| Compound | Method | Remark | Formation energy [eV/atom] |
|---|---|---|---|
| a-Ta2O5–BaO–La2O3 (53.9 mol% Ta2O5, 43.8 mol% BaO, 2.3 mol% La2O3) | ML-r2SCAN+rVV10 | a learned potential made the glass | -3.19 |
| a-ZrO2-HfO2-SiO2 (molar ratio 86:12:2) | ML-r2SCAN+rVV10 | a learned potential made the glass | -3.66 |
| amorphous Fe42Co31P27 alloy | ML-r²SCAN | a learned potential made the glass | -0.19 |
| amorphous C57H26Si17 at 1.798 g/cm³ | ML-r2SCAN+rVV10 | a learned potential made the glass | 0.30 |